Estimates, from a fitted model

For each compound: ML-estimated band gap energy [eV]; ML-estimated rigidity modulus [GPa]; ML-estimated bulk modulus [GPa]
Al2NCl3 is 5.54 17 25.8
Sn2SbS1.82Se0.18I3 is 1.59 10 20.0
SnGeO3 is 2.84 31 28.1
FeO2(SN)2 is 2.39 14 22.4
Ba4V2(Se2O7)3 is 2.89 20 42.0
Cu1.96Tl0.04NiSnSe4 is 1.06 22 59
TeH3GaF3 is 4.22 7.8 14.9
SrMg2AlN3 is 3.33 71 114
RbTa3Se2O12 is 3.93 38 63
palladium tetrachloride (PdCl4) is 1.42 7.8 15.7
K3Yb0.4Y0.6F6 is 5.38 19 35.7
Tm2C2O7 is 6.39 53 122
CaPAl2Te9 is 1.05 12 23.0
Ga4GeS7 is 3.22 22 39.5
BP0.1As0.9 is 1.82 130 146
LiSrBr3 is 6.51 12 25.6